Task: estimate the ML model of the study of adsorption in HSE06+D4 (starting from r2SCAN's structures) result for the (010) surface of Ca2Gd5ThGaHg (Pmm2).
Answer: adsorption energy of NH3 by HSE06+D4 -1.0 eV

Q: What does ML-r2SCAN+rVV10 give for a-As22S78 (remark: a learned potential made the glass)?
A: The density is 2.6 g/cm³.